Task: estimate the ML-r2SCAN result for Ni alloyed with Ru (T = 550 K).
Answer: ΔG_seg (bulk → GB) -0.23 eV

Task: estimate the ML-r2SCAN result for Rh in Ru at 600 K.
Answer: ΔG_seg (bulk → GB) -0.19 eV

Task: estimate the ML-r2SCAN result for Ag alloyed with Ba (T = 700 K).
Answer: ΔG_seg (bulk → GB) -1.33 eV

Task: estimate the ML-r2SCAN result for Pd alloyed with Se (T = 600 K).
Answer: ΔG_seg (bulk → GB) -0.73 eV

Q: What does ML-r2SCAN give for Ni alloyed with Bi (T = 400 K)?
A: The ΔG_seg (bulk → GB) is -1.16 eV.

Q: What does ML-r2SCAN give for Ag alloyed with Pb (T = 750 K)?
A: The ΔG_seg (bulk → GB) is -0.28 eV.

Task: estimate the ML-r2SCAN result for Cu alloyed with F (T = 400 K).
Answer: ΔG_seg (bulk → GB) -1.01 eV

Q: What does ML-r2SCAN give for Al alloyed with Ru (T = 450 K)?
A: The ΔG_seg (bulk → GB) is -0.48 eV.

Task: estimate the ML-r2SCAN result for Pt alloyed with Y (T = 700 K).
Answer: ΔG_seg (bulk → GB) -0.70 eV

Task: estimate the ML-r2SCAN result for Na in Al at 550 K.
Answer: ΔG_seg (bulk → GB) -0.81 eV

Task: estimate the ML-r2SCAN result for Cu alloyed with N (T = 800 K).
Answer: ΔG_seg (bulk → GB) -0.57 eV